Learned estimates of DFT results for real and hypothetical materials (not first-principles results):

Ti₁₁IrB₂₄ [R3̄m], (011̄2) surface / ML-r²SCAN / work function: 4.32 eV
BaCaN [F4̄3m], (100) surface / ML-r²SCAN / work function: 2.32 eV
ThGa₃B [Pm3̄m], (310) surface / ML-r²SCAN / work function: 3.81 eV
Sn2As [P-3m1], (01-11) surface / ML-r²SCAN / work function: 4.20 eV